Estimated by a model fitted to DFT

At the ML-predicted HSE06 level, an oxygen–carbon defect pair (O<sub>i</sub>–C<sub>O</sub>) in alpha-quartz silica shows an association energy for C<sub>O</sub><sup>+2</sup> + O<sub>i</sub><sup>0</sup> → (C<sub>O</sub>-O<sub>i</sub>)<sup>+2</sup> (isolated defects minus complex) of 5.16 eV. According to ML-predicted HSE06, a beryllium–boron defect pair (Be<sub>C</sub>–B<sub>Si</sub>) in 4H-silicon carbide has an association energy for B<sub>Si</sub><sup>-1</sup> + Be<sub>C</sub><sup>-1</sup> → (B<sub>Si</sub>-Be<sub>C</sub>)<sup>-2</sup> (isolated defects minus complex) of 0.23 eV. At the ML-estimated HSE06 level, interstitial Li next to interstitial O in alpha-Al2O3 (R-3c) shows an association energy for Li<sub>i</sub><sup>+1</sup> + O<sub>i</sub><sup>0</sup> → (Li<sub>i</sub>-O<sub>i</sub>)<sup>+1</sup> (isolated defects minus complex) of 0.33 eV. At the surrogate HSE06 level, a selenium–scandium defect pair (Se<sub>Te</sub>–Sc<sub>Zn</sub>) in zinc-blende ZnTe shows an association energy for neutral pair from neutral constituents (isolated defects minus complex) of 0.28 eV. According to surrogate HSE06, a vacancy–lithium defect pair (V<sub>Hf</sub>–Li<sub>Hf</sub>) in monoclinic hafnium oxide (P2<sub>1</sub>/c) has an association energy for neutral pair from neutral constituents (isolated defects minus complex) of 1.35 eV. At the estimated HSE06 level, a lanthanum–beryllium defect pair (La<sub>Zr</sub>–Be<sub>Hf</sub>) in ordered Hf<sub>0.5</sub>Zr<sub>0.5</sub>O<sub>2</sub> (Pc) (an ordered alloy) shows an association energy for n-type limit, E<sub>F</sub> = E<sub>c</sub> (isolated defects minus complex) of 0.25 eV. According to ML-estimated HSE06, B on Si's site next to C on N's site in β-Si3N4 (P63/m) has an association energy for neutral pair from neutral constituents (isolated defects minus complex) of 1.9 eV. At the surrogate HSE06 level, a tungsten–iron defect pair (W<sub>Zr</sub>–Fe<sub>Zr</sub>) in monoclinic zirconia shows an association energy for E<sub>F</sub> = E<sub>v</sub> + E<sub>g</sub>/2 (isolated defects minus complex) of 0.53 eV.